Compound, Symmetry, Method, Result
Ta₂SC, "Pnnm, orthorhombic", ML-r2SCAN, mean interband ε2 from 800 to 2500 nm 38.3
WVAl₂NbZr, "Pmmm, orthorhombic", ML-r2SCAN, width of hyperbolic range 0.000 eV